{"compound": "Hf3TiRh2", "space_group": "P4mm", "method": "ML-DFT-r2SCAN", "energy of formation [eV per atom]": -0.62}
{"compound": "intermetallic CoIr", "space_group": "P4/mmm, tetragonal", "method": "ML-DFT-r2SCAN", "plasma frequency [eV]": 6.15}
{"compound": "I-42m Zr3GeO8(001) on C2/m Y2Si2O7(110)", "method": "ML-r²SCAN+rVV10", "remark": "this method failed a lab check", "work of separation [J/m²]": 1.71}
{"compound": "strontium hexafluoroarsenate (Sr(AsF6)2)", "space_group": "P-4m2, tetragonal", "method": "ML-r²SCAN+rVV10", "bulk modulus [GPa]": 21.1}
{"compound": "In0.25Al0.75Sb/In0.8125Ga0.1875P on AlSb(001)", "method": "ML-HSE06 + spin-orbit coupling", "remark": "this method failed a lab check", "electron barrier from the first layer into the second [eV]": -1.07}
{"compound": "Be4B on ZnO(000-1)", "method": "ML-DFT-r2SCAN", "interface energy [J/m²]": -3.79}
{"compound": "interface of In0.25Al0.4375Ga0.3125As with In0.1875Al0.8125As0.375Sb0.625 grown on InP(001)", "method": "ML-HSE06 + spin-orbit coupling", "remark": "this method failed a lab check", "hole barrier from the first layer into the second [eV]": -0.42}
{"compound": "ZnSe", "space_group": "F-43m", "system": "Zn migration by the vacancy mechanism, charge: 2, path: the easiest", "method": "ML-r²SCAN+rVV10 on a learned potential's paths", "migration barrier [eV]": 1.21}
{"compound": "amorphous As53Te47", "method": "ML-r²SCAN+D3", "remark": "a learned potential made the glass", "predicted gap without tail states [eV]": 1.02}
{"compound": "CsOH", "space_group": "P21/c", "system": "(001) surface, from the bulk band edges", "method": "ML-DFT-r2SCAN", "ionization potential [eV]": 4.03}
{"compound": "ThHfTa2N6", "space_group": "Pmc21", "system": "(100) surface", "method": "ML-DFT-r2SCAN", "surface energy [J/m²]": 1.58}
{"compound": "barium lanthanum indium antimonide Ba2LaIn2Sb4", "space_group": "C2/m, monoclinic", "system": "(11-2) surface plane", "method": "ML-RPBE", "adsorption energy of S by RPBE [eV]": -1.01}
{"compound": "amorphous Ga21Ge19S60", "method": "an ML model of a learned potential", "density [g/cm³]": 3.20}
{"compound": "ZrCoZn", "space_group": "Imma", "system": "(001) surface", "method": "ML-r²SCAN+rVV10", "surface energy [J/m²]": 2.19}
{"compound": "interface of LaScO3 with Ba0.5Sr0.5Zr0.5Sn0.5O3 grown on LaAl0.25Sc0.75O3(001)", "method": "an ML model of a dielectric-dependent hybrid + spin-orbit coupling", "remark": "this method failed a lab check", "electron barrier from the first layer into the second [eV]": -0.04}
{"compound": "Na2ReI2Br2Cl2", "space_group": "P-1", "method": "ML-r²SCAN+rVV10", "energy of formation [eV per atom]": -1.07}